Surrogate-model predictions

{"formula": "θ-Al2O3", "sg": "C2/m", "case": "1NN complex of substitutional Te on the O site with Si substituting for Al", "xc": "estimated HSE06", "E_B (neutral) [eV]": 0.68}
{"formula": "diamond", "case": "N_C-Pd_C pair", "xc": "ML-HSE06", "remark": "shallow levels aren't counted", "position of the 0/-1 level above the VBM [eV]": 3.04}
{"formula": "wurtzite AlN", "case": "substitutional Hf on the Al site immediately neighbouring Nb occupying one Al site", "xc": "ML-predicted HSE06", "energy gain upon Hf_Al(0) + Nb_Al(-1) → Hf_Al–Nb_Al(-1) [eV]": 1.55}
{"formula": "InGaZnO4", "sg": "P2/m", "case": "beryllium on the indium site paired with a beryllium atom occupying an indium site, an ordered alloy", "xc": "ML-predicted HSE06", "binding energy of the pair in charge state +1 [eV]": 0.9}
{"formula": "wurtzite GaN", "sg": "P63mc", "case": "W on Ga's site next to a vacancy of N", "xc": "ML-HSE06", "remark": "shallow levels aren't counted", "position of the +3/+2 level above the VBM [eV]": 1.05}
{"formula": "m-HfO2", "case": "complex of substitutional Mo on the Hf sublattice and the Hf vacancy", "xc": "estimated HSE06", "remark": "shallow levels aren't counted", "+1/-2 thermodynamic level (from VBM) [eV]": 1.53}
{"formula": "hexagonal GeO2", "case": "S atom occupying an O site beside Mg in place of one Ge atom", "xc": "estimated HSE06", "complex binding energy, Mg_Ge(0) + S_O(0) → Mg_Ge–S_O(0) [eV]": 2.74}
{"formula": "4H-SiC", "sg": "P63mc", "case": "first-neighbour pair formed by Bi substituting for Si and an extra N atom between lattice sites", "xc": "ML-estimated HSE06", "complex binding energy with E_F at the valence band's top [eV]": -0.7}
{"formula": "m-ZrO2", "case": "V_Zr-Be_i complex", "xc": "ML-estimated HSE06", "remark": "shallow levels aren't counted", "(+2/+1) level measured from the valence band maximum [eV]": 1.09}
{"formula": "BeO", "case": "+2 state of Ti interstitial, wurtzite", "xc": "ML-r2SCAN", "migration barrier [eV]": 1.54}
{"formula": "alpha-quartz SiO2", "sg": "P3221", "case": "Na_i-O_i pair", "xc": "ML-HSE06", "remark": "shallow levels aren't counted", "position of the +1/0 level above the VBM [eV]": 2.76}
{"formula": "Hf0.5Zr0.5O2 in hafnia's polar orthorhombic form, with Hf and Zr in alternate (001) planes", "case": "nearest-neighbour configuration of Na at an interstitial site and a vacancy on the O sublattice", "xc": "ML-HSE06", "remark": "shallow levels aren't counted", "position of the -1/-2 level above the VBM [eV]": 5.49}